BaSr2Gd6O12 (P-6) / ML-DFT (r2SCAN) / ionic permittivity: 19.2
AgHgSI (Pmma) / ML-r2SCAN and r2SCAN+rVV10 / ionic permittivity: 5.4
TlGaS2 (I4/mcm, #140) / ML-r2SCAN and r2SCAN+rVV10 / ionic permittivity: 23.6
Mg2AlNbN4 (Pmn21, #31) / ML-DFT (r2SCAN) / ionic permittivity: 4.8
AcYN3 (P-1, #2) / ML-r2SCAN and HSE06 / ionic permittivity: 18.3
CaBi2WO7 (P21/c, #14) / ML-DFT (r2SCAN) / ionic permittivity: 35.0
Nb2O5 (Cmcm, #63) / ML-DFT (r2SCAN) / ionic permittivity: 12.5
V2O5 (Cm, #8) / ML-DFT (r2SCAN) / ionic permittivity: 19.0
B16SbAs8P7 (I-4, #82) / ML-DFT (r2SCAN) / ionic permittivity: 0.169
Sr2MgMo2O9 (P-1, #2) / ML-r2SCAN and PBEsol+U / ionic permittivity: 6.8
BePb2 (P41212, #92) / ML-DFT (r2SCAN) / ionic permittivity: 12.4
AuZn2YSe4 (I-42m, #121) / ML-r2SCAN and r2SCAN+rVV10 / ionic permittivity: 5.4